{"compound": "Mg8NiSn2", "space_group": "C2/m, no. 12", "method": "ML-DFT-r2SCAN", "highest plasma frequency [eV]": 4.32}
{"compound": "interface of Si1−xGex (x = 0.03125) with Si0.71875Ge0.21875Sn0.0625, (001) orientation, at the in-plane lattice constant of Si", "method": "ML-HSE06 + spin-orbit coupling", "predicted first layer's gap [eV]": 1.09}
{"compound": "Ti5La4Zn", "space_group": "P4/mmm, no. 123", "method": "ML-DFT-r2SCAN", "highest plasma frequency [eV]": 3.00}
{"compound": "Ho4Cu2O", "space_group": "I4/mmm", "method": "ML-DFT-r2SCAN", "remark": "4f moments left out", "spin polarisation of current [%]": -1}
{"compound": "Hf3In5", "space_group": "Cmmm, no. 65", "method": "ML-DFT-r2SCAN", "predicted band gap with spin-orbit coupling [eV]": 0.00}
{"compound": "Na4LiTcO6", "space_group": "P1, no. 1", "method": "ML-DFT-r2SCAN", "cohesive energy [eV/atom]": 4.24}
{"compound": "Ca2Ga2O5(010) grown on AlGaN2(100) [wurtzite (11-20)]", "method": "ML-r2SCAN+rVV10", "interface dipole [eV]": -0.13}
{"compound": "Ba6Sr2ScIn2Au4", "space_group": "Fmm2, no. 42", "method": "ML-DFT-r2SCAN", "colour CIELAB (L*)": 78.2}
{"compound": "Pd3PtGe2", "space_group": "Ibam, no. 72", "method": "ML-DFT-r2SCAN", "interband ε2 (1.5 eV)": 31.8}
{"compound": "Al8Sn2Sb4SeO", "space_group": "P21", "method": "ML-DFT-r2SCAN", "Young's modulus [GPa]": 72}
{"compound": "Mn5Nb5Zn2Si12", "space_group": "Immm, no. 71", "method": "ML-DFT-r2SCAN", "interband ε2 (1.25 eV)": 27.0}
{"compound": "TaY14Ga", "space_group": "P4/mmm", "method": "ML-DFT-r2SCAN", "formation energy with spin-orbit coupling [eV/atom]": 0.04}